The numbers that follow are not calculations or measurements: all are machine-learned estimates of what the specified method would give. Some random noise has been added.

The value we adopt for the ML-estimated r²SCAN segregation energy (final minus initial energy as the dopant leaves the semiconductor interior for the best interface site) of boron at a site normally held by Ge located at the Ge(111)/Ta boundary (remark: an idealized interface) is about -1.19 eV.
Modelling the Hf (hcp)/Ge(001) interface with a single titanium interstitial (remark: an idealized interface) with ML-estimated r²SCAN, one finds that the segregation energy (dopant energy at the best interface site minus that inside the semiconductor) is -3.58 eV.
The energy of segregation (dopant at the optimal interface site minus dopant in the semiconductor) obtained with ML-estimated r²SCAN for an interface between Y<sub>3</sub>Si<sub>5</sub> and SiGe(110) containing a single chromium interstitial (remark: an idealized interface) is -1.81 eV.
Turning to molybdenum at an interstitial site located at the Si(110)/V<sub>3</sub>Sn boundary (remark: an idealized interface), the ML-estimated r²SCAN bulk-to-interface segregation energy amounts to about -2.43 eV.
Evaluating the segregation energy for one molybdenum atom in an interstitial position at the boundary between Si(001) and a film of Ca<sub>5</sub>Ge<sub>3</sub> (remark: an idealized interface) with ML-estimated r²SCAN gives about -1.2 eV.
In ML-estimated r²SCAN, the solute segregation energy (energy with the dopant at its preferred interface site less that with it in the semiconductor) associated with the N_i defect at the junction of MgIn and Si(001) (remark: an idealized interface) is -3.37 eV.
Property: interfacial dopant segregation energy; system: phosphorus at a site normally held by Ge at the interface of Ge(110) with an overlayer of Ni<sub>3</sub>Ge (remark: an idealized interface); ML-estimated r²SCAN value: about -1.48 eV.
[ML-estimated r²SCAN] The segregation energy (best interface site versus semiconductor bulk, negative values favour pile-up) for the Fe_i defect at the Si(111) face beneath a layer of Rh<sub>2</sub>Si (remark: an idealized interface) is -2.3 eV.
Method: ML-estimated r²SCAN; property: segregation energy (negative when the best interface site is more stable than a site inside the semiconductor); structure: scandium at an interstitial site where Zr<sub>5</sub>Ge<sub>3</sub> meets Ge(110) (remark: an idealized interface); value: -2.35 eV.
If ML-estimated r²SCAN is used for substitutional boron on the Si site at the interface of PdSn<sub>4</sub> on Si(110) (remark: an idealized interface), the resulting segregation energy is -0.6 eV.
The predicted interfacial dopant segregation energy for the a-Sc<sub>0.6</sub>La<sub>0.4</sub>O<sub>1.5</sub>/Si(001) interface with germanium on the Si sublattice (remark: an idealized interface; a learned potential made the glass), using ML-estimated r²SCAN, is 0.0 eV.
We report the ML-estimated r²SCAN interface segregation energy (lowest-energy interface site minus semiconductor bulk site) for selenium occupying one Si site at the Ga/Si(111) interface (remark: an idealized interface) as -2.2 eV.
ML-estimated r²SCAN bulk-to-interface transfer energy (dopant energy at the best interface site minus that in the semiconductor) for the nitrogen-on-Ge substitution at an interface site in the ErSi (CrB type)/Ge(001) stack (remark: an idealized interface): -2.97 eV.
